Estimates only: a machine-learned model predicted what each named method would give, and no value below is a calculation or measurement. Some random noise has been added.

In the ML-estimated r2SCAN+rVV10 description of the interface between Tl(0001) and Ti-ended 211 MAX-type Ti2AlN(0001) containing an amount of F equivalent to 1/3 ML (remark: this method has passed no lab check, and failed one on pairs that react), the interfacial work of separation (both surfaces relaxed, impurity retained by the one that binds it more strongly) is 1.5 J/m².
ML-estimated r2SCAN predicts the best-site segregation energy for interstitial B at the Eu (bcc)/Ge(001) interface (remark: an idealized interface) to be -3.66 eV.
The entry for Ge containing an extra Mo atom between lattice sites attached to a complex of one vacancy and four Mg on adjoining lattice sites (remark: all defects neutral) records the ML-estimated HSE06 binding energy of the added interstitial as about 2.48 eV.
Checked the ML-estimated r2SCAN interface segregation energy for a single H interstitial located at the Si(111)/YS (relaxed from COD 1539528) boundary (remark: an idealized interface) and got -0.9 eV.
For reference, the ML-estimated r2SCAN relaxed separation energy per unit area for the Tl(0001)/TaN-ended ε-TaN-type TaN(11-21) interface with 3.8e14 N atoms per square centimetre (remark: not checked against measurements) is 0.6 J/m2.
The ML-estimated r2SCAN functional places the bulk-to-interface transfer energy (dopant energy at the best interface site minus that in the semiconductor) for the Mg_Si substitutional defect at the interface of amorphous ScTaO4 on Si(001) (remark: an idealized interface; a learned potential made the glass) at -3.6 eV.
The short answer is that the ML-estimated HSE06 pairwise binding energy for the nearest-neighbour pair of Ru at an interstitial site and substitutional Sr on the Sn site in SnO (remark: all defects neutral) is about 0.5 eV.
Evaluating the neutral complex binding energy for the 1NN complex of the Ti interstitial with Ru substituting for Ga in GaN with ML-estimated HSE06 gives about 2.11 eV.
The ML-estimated r2SCAN energy of segregation (dopant at the optimal interface site minus dopant in the semiconductor) for Mg substituting for Si placed at the Pt3Si-on-SiGe(001) interface (remark: an idealized interface) is -2.42 eV.
The binding energy (energy released when two neutral defects form a neutral pair) that ML-estimated HSE06 assigns to the 1NN complex of one Zr atom in an interstitial position with the Cl interstitial in β-Ga2O3 is 3.8 eV.
Our ML-estimated HSE06 estimate of the interstitial binding energy (relative to the existing neutral cluster and a distant neutral interstitial, positive if bound) for germanium containing interstitial Zr attached to the Ga3V cluster is about 2.5 eV.
